Properties predicted by machine learning for materials that may not exist

formula & symmetry & method & universal elastic anisotropy index \\
\hline
hexagonal Hf3WAu2Zn3 & P-62m & ML-DFT (r2SCAN) & 0.50 \\
Sr3Mo2Sc2O5S2 & I4/mmm & ML-DFT (r2SCAN) & 0.73 \\